Machine-learning estimates, not calculations

ScNi<sub>2</sub> (110)/VP (10-10)
functional: ML-r2SCAN+rVV10
work of separation (WoS): 3.53 J m-2